Machine-learning estimates, not calculations

Compound & Symmetry & System & Method & Result \\
\hline
m-HfO₂ & - & I-Nb pair (I_O–Nb_Hf) & ML-estimated DFT-HSE06 & binding energy (positive if they attract) (I_O(-1) + Nb_Hf(-1) → I_O–Nb_Hf(-2)) 0.83 eV \\
4H-SiC & - & As-As pair (As_C–As_Si) & surrogate DFT-HSE06 & binding energy (positive if they attract) (As_C(+1) + As_Si(+1) + e⁻ → As_C–As_Si(+1)) -0.01 eV \\
α-quartz SiO₂ & P3₂21, trigonal & Ga-Hf pair (Ga_O–Hf_Si) & ML-predicted DFT-HSE06 & binding energy (positive if they attract) (between neutral defects) 0.69 eV \\
cubic GaAs & - & C-Ga pair (C_Ga–Gaᵢ) & surrogate DFT-HSE06 & binding energy (positive if they attract) (C_Ga(-1) + Ga_i(+1) → C_Ga–Ga_i(0)) 2.42 eV \\
HfZrO₄ & Pc, monoclinic & W-vacancy pair (W_Hf–V_O), ordered arrangement of the alloy atoms & ML-DFT-HSE06 & binding energy (positive if they attract) (W_Hf(-1) + v_O(0) → W_Hf–v_O(-1)) 1.05 eV \\
wurtzite GaN & - & Ca-Ti pair (Ca_Ga–Ti_Ga) & estimated DFT-HSE06 & binding energy (positive if they attract) (between neutral defects) 3.1 eV \\
theta-Al₂O₃ & C2/m, monoclinic & Br-I pair (Br_O–I_O) & ML-DFT-HSE06 & binding energy (positive if they attract) (Br_O(-1) + I_O(+1) → Br_O–I_O(0)) 1.26 eV \\
cubic Y₂O₃ & Ia3̄, cubic & Be-C pair (Be_Y–C_O) & ML-DFT-HSE06 & binding energy (positive if they attract) (Fermi level at the conduction band's bottom) -0.13 eV \\
InGaZnO₄ & P2/m, monoclinic & Ag-Ca pair (Ag_Ga–Ca_Zn), ordered arrangement of the alloy atoms & ML-estimated DFT-HSE06 & binding energy (positive if they attract) (Ag_Ga(0) + Ca_Zn(0) → Ag_Ga–Ca_Zn(0)) 0.16 eV \\
wurtzite ZnO & P6₃mc, hexagonal & C-vacancy pair (C_O–V_Zn) & estimated DFT-HSE06 & binding energy (positive if they attract) (C_O(0) + v_Zn(-2) → C_O–v_Zn(-2)) 0.4 eV \\
HfSiO₄ & I4₁/amd, tetragonal & N-Ti pair (N_O–Ti_Si) & ML-predicted DFT-HSE06 & binding energy (positive if they attract) (N_O(+3) + Ti_Si(0) → N_O–Ti_Si(+3)) 1.04 eV \\
cubic In₂O₃ & - & C-N pair (C_O–Nᵢ) & surrogate DFT-HSE06 & binding energy (positive if they attract) (C_O(+2) + N_i(-1) → C_O–N_i(+1)) 2.83 eV \\
rutile GeO2 & P42/mnm & Ba on Ge's site next to Zn on Ge's site & estimated DFT-HSE06 & binding energy (positive if they attract) (Fermi level at the conduction band's bottom) -1.31 eV \\
monoclinic ZrO₂ & - & In-K pair (In_Zr–Kᵢ) & surrogate DFT-HSE06 & binding energy (positive if they attract) (In_Zr(0) + K_i(+1) → In_Zr–K_i(+1)) 0.31 eV \\
rutile SnO2 & P42/mnm & Li on Sn's site next to Mg on Sn's site & surrogate DFT-HSE06 & binding energy (positive if they attract) (Li_Sn(-1) + Mg_Sn(0) → Li_Sn–Mg_Sn(-1)) 1.76 eV \\
Si2N2O & Cmc21 & Ag on Si's site next to C on Si's site & ML-estimated DFT-HSE06 & binding energy (positive if they attract) (Ag_Si(-3) + C_Si(-2) → Ag_Si–C_Si(-5)) -1.45 eV \\
zinc-blende SiGe & - & Sb-K pair (Sb_Ge–Kᵢ), ordered arrangement of the alloy atoms & ML-predicted DFT-HSE06 & binding energy (positive if they attract) (Sb_Ge(+1) + K_i(+1) + 2 e⁻ → Sb_Ge–K_i(0)) 0.05 eV \\
diamond cubic Si & Fd-3m & Pd on Si's site next to Se on Si's site & ML-DFT-HSE06 & binding energy (positive if they attract) (Pd_Si(-1) + Se_Si(+1) → Pd_Si–Se_Si(0)) 1.48 eV \\
β-Si₃N₄ & - & B-K pair (B_Si–K_Si) & ML-estimated DFT-HSE06 & binding energy (positive if they attract) (B_Si(-1) + K_Si(-3) → B_Si–K_Si(-4)) -0.96 eV \\
2H-WS2 & P63/mmc & Ca on W's site next to interstitial F & surrogate DFT-HSE06 & binding energy (positive if they attract) (Fermi level at the conduction band's bottom) -0.4 eV \\
2H-WSe₂ & P6₃/mmc, hexagonal & Ta-Ti pair (Ta_W–Ti_W) & ML-predicted DFT-HSE06 & binding energy (positive if they attract) (between neutral defects) 0.09 eV \\
β-Ga₂O₃ & - & Sb-Co pair (Sb_Ga–Coᵢ) & surrogate DFT-HSE06 & binding energy (positive if they attract) (Sb_Ga(+2) + Co_i(+1) → Sb_Ga–Co_i(+3)) -0.94 eV \\
zinc-blende CdTe & F-43m & Ag on Cd's site next to Mo on Cd's site & ML-DFT-HSE06 & binding energy (positive if they attract) (Ag_Cd(-1) + Mo_Cd(+1) → Ag_Cd–Mo_Cd(0)) 0.3 eV \\
ceria (CeO₂) & Fm3̄m, cubic & As-Ni pair (As_O–Niᵢ) & ML-DFT-HSE06 & binding energy (positive if they attract) (As_O(+1) + Ni_i(+2) → As_O–Ni_i(+3)) 0.52 eV \\